Machine-learning estimates, not calculations

{"formula": "HgI2 (001)/BaF2 (110) interface", "xc": "ML-estimated r²SCAN+rVV10", "work of separation per unit area [J/m2]": 0.19}
{"formula": "Ta2Ni (211)/KSmS2 (10-14) interface", "xc": "ML-estimated r²SCAN+rVV10", "remark": "this method failed a lab check: work of separation", "work of separation per unit area [J/m2]": 1.78}
{"formula": "hexagonal La (0001)/Er (10-11) interface", "xc": "ML-estimated r²SCAN+rVV10", "work of separation per unit area [J/m2]": 2}
{"formula": "Ti5Te4 (110)/SrGa4 (103) interface", "xc": "ML-estimated r²SCAN+rVV10", "work of separation per unit area [J/m2]": 0.92}
{"formula": "LiGa (110)/CuGaS2 (110) interface", "xc": "ML-estimated r²SCAN+rVV10", "remark": "this method failed a lab check: work of separation", "work of separation per unit area [J/m2]": 1.08}
{"formula": "Fm-3m NbN(100) on I41md NbP(103)", "xc": "ML-estimated r²SCAN+rVV10", "work of separation per unit area [J/m2]": 2.08}
{"formula": "Os (0001) coating on MoB (110)", "xc": "ML-estimated r²SCAN+rVV10", "remark": "this method has passed no lab check, and failed one on pairs that react", "interface separation energy [J/m2]": 4.72}
{"formula": "K (110) coating on rock salt-type TaN (001)", "xc": "ML-estimated r²SCAN+rVV10", "remark": "this method has passed no lab check, and failed one on pairs that react", "interface separation energy [J/m2]": 0.68}